Surrogate-model predictions

1. Cmcm FeAl6(100) on Pm-3m Ni3Ge(110): surrogate r²SCAN+rVV10 ideal work of separation (W_sep) 4.8 J m-2
2. Pnma YScO3(110) on Cmc21 Mg2PN3(100): surrogate r²SCAN+rVV10 ideal work of separation (W_sep) 1.9 J m-2
3. tetragonal Ta2Ni(211) covered by hexagonal Pt2Ge(11-21): surrogate r²SCAN+rVV10 ideal work of separation (W_sep) 4.7 J m-2
4. P6322 BaAl2O4(0001) on R-3m LiRhO2(0001): surrogate r²SCAN+rVV10 ideal work of separation (W_sep) 2.2 J m-2